These calculated values have been blurred a little, so none is exact

Formula & Space group & System & Theory & Remark & Result \\
\hline
alpha-Al2O3 & R-3c & C-on-O substitution immediately neighbouring C at a site normally held by Al & approximate HSE06 & a level of C_Al–C_O may be missing & charge-conserving binding energy for C_Al(+1) + C_O(-1) → C_Al–C_O(0) 4.08 eV \\
hexagonal La2O3 & - & N on O's site next to Y on La's site & approximate HSE06 & the host may rearrange around N_O–Y_La(+3); the host may rearrange around N_O(+3); N_O(+3) may not be converged & defect-pair binding energy for N_O(+3) + Y_La(0) → N_O–Y_La(+3) 0.19 eV \\
monoclinic HfO2 & P21/c & one Mg atom in place of a host Hf atom next to C on the O sublattice & approximate HSE06 & - & binding energy of the -2 complex 0.18 eV \\
4H-SiC & - & C-on-Si substitution and the Cl_C substitutional defect side by side & approximate HSE06 & C_Si–Cl_C can rearrange into a lower defect & binding energy for C_Si(0) + Cl_C(0) → C_Si–Cl_C(0) 2.66 eV \\